Predictions of a model fitted to DFT for real and hypothetical materials.

According to ML-r²SCAN, the (31-1) surface of La2Se2S (C2/m) (from the bulk band edges) has an ionization energy of 5.3 eV.

At the ML-r2SCAN+rVV10 level, the (11-20) surface of HgMgS2 (P3m1) (from the bulk band edges) shows an ionization energy of 6.0 eV.

According to ML-HSE, the (0001) surface of Y2Se3 (P-3m1) (from the bulk band edges) has an ionization energy of 6.8 eV.

At the ML-r2SCAN+rVV10 level, a (101)-oriented surface of orthorhombic Ca$_2$AsF (No. 64) (from the bulk band edges) shows an ionization energy of 3.5 eV.

According to ML-r²SCAN, a (100)-oriented surface of monoclinic AlCrO$_3$ (No. 14) (from the bulk band edges) has an ionization energy of 5.7 eV.

According to ML-r²SCAN, a (101)-oriented surface of orthorhombic LiMgSb (No. 62) (from the bulk band edges) has an ionization energy of 3.7 eV.

At the ML-HSE level, a (100)-oriented surface of cubic ordered Hg$_{0.875}$Zn$_{0.125}$Te (No. 216) (from the bulk band edges) shows an ionization energy of 5.2 eV.

At the ML-HSE level, a (011)-oriented surface of monoclinic C$_6$H$_{12}$N$_2$O$_6$As$_2$Zn$_2$ (No. 14) (from the bulk band edges) shows an ionization energy of 7.0 eV.

According to ML-HSE, a (212)-oriented surface of triclinic Cu$_2$Ta$_2$O$_7$ (No. 2) (from the bulk band edges) has an ionization energy of 8.0 eV.

At the ML-HSE level, a (100)-oriented surface of cubic NiWO$_4$ (No. 198) (from the bulk band edges) shows an ionization energy of 8.9 eV.

According to ML-r²SCAN, a (110)-oriented surface of monoclinic BiGa$_2$AlSe$_6$ (No. 15) (from the bulk band edges) has an ionization energy of 6.0 eV.

At the ML-HSE level, a (100)-oriented surface of orthorhombic RaSO$_4$ (No. 62) (from the bulk band edges) shows an ionization energy of 6.7 eV.

At the ML-HSE level, the (01-12) surface of BaNi(TeO3)2 (R-3) (from the bulk band edges) shows an ionization energy of 6.3 eV.

According to ML-HSE, a (121)-oriented surface of triclinic TiSnF$_6$ (No. 1) (from the bulk band edges) has an ionization energy of 8.8 eV.

At the ML-HSE level, the (310) surface of Ba2Be2ZrO6 (C2/m) (from the bulk band edges) shows an ionization energy of 5.9 eV.

According to ML-r²SCAN, the (001) facet of monoclinic BaYO(BO3) (C2/m, No. 12) (from the bulk band edges) has an ionization energy of 4.7 eV.